Neural-network predictions:

Ir5Ni2Sc5Zr2Mg2 (P4/mbm, No. 127) by ML-r²SCAN => DOS at the Fermi level 0.420 per eV per atom
InZn5Sr6 (Immm, No. 71) by ML-r²SCAN => DOS at the Fermi level 0.634 per eV per atom
Rb4Ta2CrHg2Se2 (I4mm) by ML-r²SCAN+rVV10 => DOS at the Fermi level 0.314 per eV per atom
Ir2NdGe2 (P4/nmm, No. 129) by ML-r²SCAN => DOS at the Fermi level 0.483 per eV per atom
CaTb2BiN (P4/mmm) by ML-r²SCAN+rVV10 => DOS at the Fermi level 0.531 per eV per atom
Sc2ReSe4 (C2/m, No. 12) by ML-r²SCAN => DOS at the Fermi level 0.174 per eV per atom
AsMnGe2Se5 (Cmc21, No. 36) by ML-r²SCAN+rVV10 => DOS at the Fermi level 0.235 per eV per atom
Rh6MgGe3P (P-6m2, No. 187) by ML-r²SCAN => DOS at the Fermi level 0.378 per eV per atom